Ag (elemental silver) (I4/mmm), isolated Pt impurity by ML-DFT (r2SCAN) -> heat of solution from its element -0.01 eV
glassy silicon titanium lanthanum oxynitride (Si0.83Ti0.14La0.03O1.544N0.294) by an ML model of a learned potential -> density 2.60 g/cm³
C6Fe2MgMn3O18 (P-1), 300 K by ML-r2SCAN+U -> isotopically pure lattice thermal conductivity 4.3 W/(m K)
crystalline W3TcC4–Al2O3 interface, with 2 O/nm² at the interface by ML-DFT (r2SCAN) (remark: a learned potential made the glass) -> unrelaxed work of separation 1.93 J/m²
C40 TaGe2(10-11)/zircon-type NbBO4(110) contact by ML-r2SCAN+rVV10 with HSE06 band edges (remark: this method failed a lab check) -> electron barrier 0.51 eV
Re(10-10)–1L SnSe interface by ML-r2SCAN+rVV10 -> unrelaxed work of separation 3.33 J/m²
AsCoV (P-62m) by ML-DFT (r2SCAN) -> shear modulus 97 GPa
AuCs2 (R3m) by ML-r2SCAN+rVV10 -> predicted band gap 0.00 eV
Mg0.8Al0.2O1.1 deposited on 1L MoS2 by ML-r2SCAN with hybrid band edges (remark: a learned potential made the glass; this method failed a lab check) -> electron barrier 3.00 eV
amorphous In54N41Zr5 oxide by ML-DFT (r2SCAN) (remark: a learned potential made the glass) -> static dielectric constant 13.2
Sr3LiNbSiO8 (R-3c) by ML-DFT (r2SCAN) -> electronic permittivity 3.74
In0.125Ga0.875As0.25P0.75/AlP0.75As0.25 heterostructure grown on In0.375Ga0.625As(001) by ML-HSE06 with spin–orbit coupling (remark: this method failed a lab check) -> hole barrier from the first layer into the second 0.52 eV
LuSbO4 (I41md) by ML-r2SCAN, quasi-harmonic to first order -> mean linear thermal expansion at 300 K by r2SCAN 3.3 10⁻⁶/K
Co2FeSc8 (201) surface (C2/m) by ML-DFT (r2SCAN) -> work function 2.99 eV
FeCoSi2 (P21), (001) surface by ML-DFT (r2SCAN) -> surface energy 2.24 J/m²
Ta(110)/corundum-structured Ga2O3(01−12) stack by ML-r2SCAN+rVV10 with HSE06 band edges -> electron barrier 0.58 eV
Hg0.5Cd0.5Se0.6875Te0.3125/Al0.4375Ga0.5625As0.25Sb0.75 heterostructure grown on InP(001) by ML-HSE06 with spin–orbit coupling (remark: this method failed a lab check) -> electron barrier from the first layer into the second 1.32 eV
Au2NiZn (113) surface (P4/mmm) by ML-DFT (r2SCAN) -> surface energy 1.27 J/m²
cubic Rb2O(110)/hexagonal ZnO(11-20) by ML-r2SCAN+rVV10 with HSE06 band edges -> valence offset (film less substrate) 1.60 eV
Be4C6Ca2N3Sc2 (P-4m2) by ML-DFT (r2SCAN) -> bulk modulus 156 GPa
CoPd2Sb3ScZnZr (P3m1) by ML-r2SCAN+rVV10 -> predicted band gap 0.00 eV
W(110)/WO3(010) stack by ML-r2SCAN+rVV10 (remark: this method failed a lab check) -> work of separation 1.76 J/m²
SbBi2 (P6/mmm) by ML-PBEsol with spin–orbit coupling -> phonon-limited resistivity at 300 K 26.3 μΩ cm
V12NiGa3 (Pmmm) by ML-DFT (r2SCAN) -> predicted band gap 0.00 eV
orthorhombic Sr3Sn2O7(100)/hexagonal MoS2(0001) by ML-r2SCAN+rVV10 with HSE06 band edges -> valence offset (film less substrate) -0.20 eV
bilayer Pt2TlSe3 by ML-r2SCAN+rVV10 (remark: this method failed a lab check) -> work of separation 0.478 J/m²
KMo2N9Sc6 (0001) surface (P-3m1) by ML-DFT (r2SCAN) -> surface energy 0.51 J/m²
GaAs/Zn0.6875Mg0.3125S0.875Se0.125 heterostructure grown on GaAs(001) by ML-HSE06 with spin–orbit coupling (remark: this method failed a lab check) -> electron barrier from the first layer into the second 0.25 eV
GeNa2O4Zn (102) surface (P2_1/c), from the bulk band edges by ML-DFT (r2SCAN) -> ionization energy 5.99 eV
Sc2S3 (scandium sesquisulfide) (Fdd2) by ML-r2SCAN+rVV10 -> hole mass 0.79 m_e
Sb2S3 (P21/c) by an ML model of an optimally tuned hybrid with spin-orbit coupling -> predicted band gap 2.46 eV
ScSe2Te2Y (Amm2) by ML-r2SCAN+rVV10 (remark: without LO-TO splitting) -> highest zone-center phonon 229 cm⁻¹